Learned estimates of DFT results for real and hypothetical materials:

Q: What does ML-r²SCAN give for Sr2RhPd3Mg4 (P-4m2)?
A: The reflectivity at 550 nm is 62.7 %.